# Learned estimates of DFT results for real and hypothetical materials (not calculations)

H$_{15}$C$_{7}$NO$_{3}$ [Pm]; ML-HSE06; electronic permittivity 2.3